Q: What does ML-r2SCAN+rVV10 give for Fm-3m VH2(111) on Amm2 BaTiO3(100) (remark: this method failed a lab check)?
A: The work of separation is 1.16 J/m².